Machine-learning estimates, not calculations

ML-predicted HSE06 run on Cu₂O (red copper oxide) (space group #224), N_O–Sc_Cu center (remark: shallow levels aren't counted) finished: transition level below conduction band (+1/0) = 0.29 eV
surrogate HSE06 run on CuAu-I ordered InGaAs2 (space group P-4m2), N on As's site next to Zn on Ga's site, an ordered alloy finished: binding energy (positive if they attract) (between neutral defects) = 0.21 eV
ML-predicted HSE06 run on monoclinic zirconium(IV) oxide, Mg_Zr–Coᵢ center (remark: shallow levels aren't counted) finished: transition level above valence band (0/-1) = 3.26 eV
ML-predicted HSE06 run on Si (elemental silicon), I_Si–Feᵢ center (remark: shallow levels aren't counted) finished: transition level above valence band (+2/+1) = 0.5 eV
surrogate HSE06 run on monoclinic hafnium(IV) oxide (space group #14), La_Hf–Mn_Hf center (remark: shallow levels aren't counted) finished: transition level above valence band (-1/-2) = 2.05 eV
ML-estimated HSE06 run on cubic diamond (carbon), Ge_C–Sc_C center finished: binding energy (positive if they attract) (between neutral defects) = -0.13 eV
ML-HSE06 run on α-calcium difluoride, Na_Ca–Nᵢ center (remark: shallow levels aren't counted) finished: transition level above valence band (-1/-2) = 5.07 eV
estimated HSE06 run on GaSb (gallium(III) antimonide), Be_Ga–Fᵢ center (remark: shallow levels aren't counted) finished: transition level above valence band (0/-2) = 0.43 eV